Compound	Space group	Method	Remark	Highest zone-center phonon [cm⁻¹]
orthorhombic LaAlO3	Pnma	ML-HSEsol	without LO-TO splitting	770
Bi8W4Te2O29	P1	ML-r²SCAN+U	without LO-TO splitting	939
cubic Mg5Pd10Si16	F-43m	ML-DFT (r2SCAN)	without LO-TO splitting	465
monoclinic TlTaO2F2	P21/c	ML-DFT (r2SCAN)	without LO-TO splitting	913
monoclinic KNa2GdBr6	P21	ML-DFT (r2SCAN)	without LO-TO splitting	203
MnFeHfN3	Cmc21	ML-DFT (r2SCAN)	without LO-TO splitting	697
rhombohedral BiRuO5	R-3c	ML-PBEsol+U	without LO-TO splitting	753
Si14Ni8Se5	R-3m	ML-r²SCAN+rVV10	without LO-TO splitting	497